Estimates for ideal, clean interfaces

With ML-estimated r2SCAN+rVV10, we obtain for MgF₂(101) grown on CaGa₄O₇(100) a work per unit area to separate the interface into two free surfaces of 1.43 J/m2.
Calculations on Cmc21 MoP2(010) on P63mc PbI2(0001) with ML-estimated r2SCAN+rVV10 (remark: this method failed a lab check: work of separation) yield a work per unit area to separate the interface into two free surfaces of 0.23 J/m2.
Calculations on fcc Co(100) grown on PbSe(110) with ML-estimated r2SCAN+rVV10 (remark: this method failed a lab check: work of separation) yield a work per unit area to separate the interface into two free surfaces of 1.79 J/m2.
With ML-estimated r2SCAN+rVV10, we obtain for ZrH₂(101) grown on BaTe₃(100) (remark: this method failed a lab check: work of separation) a work per unit area to separate the interface into two free surfaces of 1.6 J/m2.
With ML-estimated r2SCAN+rVV10, we obtain for TaSi₂(101̄1) grown on CuAu(110) a work per unit area to separate the interface into two free surfaces of 2.96 J/m2.
Calculations on CuMnAs(001) grown on AlP(110) with ML-estimated r2SCAN+rVV10 (remark: this method failed a lab check: work of separation) yield a work per unit area to separate the interface into two free surfaces of 1.83 J/m2.
With ML-estimated r2SCAN+rVV10, we obtain for Mg(0001) grown on 6H SiC(0001)A (remark: this method failed a lab check: work of separation) a work per unit area to separate the interface into two free surfaces of 2.05 J/m2.
With ML-estimated r2SCAN+rVV10, we obtain for Pm-3m SmRh(110) on Fm-3m Na2Te(111) (remark: this method failed a lab check: work of separation) a work per unit area to separate the interface into two free surfaces of 0.7 J/m2.
With ML-estimated r2SCAN+rVV10, we obtain for cubic CdSe(110) grown on ScNbO₄(110) a work per unit area to separate the interface into two free surfaces of 0.45 J/m2.
Calculations on BaMoO₄(112) grown on SrO(100) with ML-estimated r2SCAN+rVV10 yield a work per unit area to separate the interface into two free surfaces of 0.45 J/m2.
Calculations on Nb(110) grown on SiGe(110) with ML-estimated r2SCAN+rVV10 (remark: this method failed a lab check: work of separation) yield a work per unit area to separate the interface into two free surfaces of 3.41 J/m2.
With ML-estimated r2SCAN+rVV10, we obtain for SrRuO₃(010) grown on ThTe(110) a work per unit area to separate the interface into two free surfaces of 4.52 J/m2.
With ML-estimated r2SCAN+rVV10, we obtain for TiTc(100) grown on MgRh₂O₄(100) (remark: this method failed a lab check: work of separation) a work per unit area to separate the interface into two free surfaces of 5.48 J/m2.
With ML-estimated r2SCAN+rVV10, we obtain for NbGa₃(112) grown on Ru₄Si₃(001) a work per unit area to separate the interface into two free surfaces of 3.47 J/m2.
With ML-estimated r2SCAN+rVV10, we obtain for PdCoO₂(011̄2) grown on Co₂Al₉(101) a work per unit area to separate the interface into two free surfaces of 2.85 J/m2.
Calculations on VH₂(111) grown on InVO₄(011) with ML-estimated r2SCAN+rVV10 (remark: this method failed a lab check: work of separation) yield a work per unit area to separate the interface into two free surfaces of 1.54 J/m2.
With ML-estimated r2SCAN+rVV10, we obtain for Ag(100) grown on TaN(101̄0) [P6̄2m] a work per unit area to separate the interface into two free surfaces of 2.59 J/m2.
With ML-estimated r2SCAN+rVV10, we obtain for Cr₃C₂(001) grown on FeAl₃Si₂(001) a work per unit area to separate the interface into two free surfaces of 3.79 J/m2.
With ML-estimated r2SCAN+rVV10, we obtain for KCl(110) grown on RuTe₂(110) a work per unit area to separate the interface into two free surfaces of 0.51 J/m2.
With ML-estimated r2SCAN+rVV10, we obtain for Ag(111) grown on RuAl(111) a work per unit area to separate the interface into two free surfaces of 2.73 J/m2.
With ML-estimated r2SCAN+rVV10, we obtain for TaAs(103) grown on rhombohedral Al₂O₃(112̄3) (remark: this method failed a lab check: work of separation) a work per unit area to separate the interface into two free surfaces of 1.09 J/m2.
With ML-estimated r2SCAN+rVV10, we obtain for Sr(101̄0) grown on IrO₂(110) a work per unit area to separate the interface into two free surfaces of 3.82 J/m2.
Calculations on LaMg(110) grown on NiS(022̄1) with ML-estimated r2SCAN+rVV10 yield a work per unit area to separate the interface into two free surfaces of 3.02 J/m2.
Calculations on MoSi₂(001) grown on RbHoSe₂(101̄4) with ML-estimated r2SCAN+rVV10 (remark: this method failed a lab check: work of separation) yield a work per unit area to separate the interface into two free surfaces of 0.86 J/m2.
With ML-estimated r2SCAN+rVV10, we obtain for MnAs(101̄0) grown on TiW(110) [bcc (110)] a work per unit area to separate the interface into two free surfaces of 2.97 J/m2.
Calculations on RhTe(101̄0) grown on Co₂MnGa(110) with ML-estimated r2SCAN+rVV10 yield a work per unit area to separate the interface into two free surfaces of 2.28 J/m2.
With ML-estimated r2SCAN+rVV10, we obtain for Li(110) grown on FePt(001) a work per unit area to separate the interface into two free surfaces of 3.21 J/m2.
Calculations on Na₂S(110) grown on Ag₂O(110) with ML-estimated r2SCAN+rVV10 yield a work per unit area to separate the interface into two free surfaces of 1.12 J/m2.
With ML-estimated r2SCAN+rVV10, we obtain for Pm-3m TmIn3(110) on Pnma PrScO3(100) (remark: this method failed a lab check: work of separation) a work per unit area to separate the interface into two free surfaces of 1.37 J/m2.
With ML-estimated r2SCAN+rVV10, we obtain for Ag(111) grown on In₂Ge₂O₇(010) (remark: this method failed a lab check: work of separation) a work per unit area to separate the interface into two free surfaces of 1.21 J/m2.
Calculations on Fm-3m Co(111) on P-3m1 CaZn2As2(0001) with ML-estimated r2SCAN+rVV10 (remark: this method failed a lab check: work of separation) yield a work per unit area to separate the interface into two free surfaces of 1.85 J/m2.
With ML-estimated r2SCAN+rVV10, we obtain for CrB₄(100) grown on Zr₅Al₃C(101̄0) a work per unit area to separate the interface into two free surfaces of 4.66 J/m2.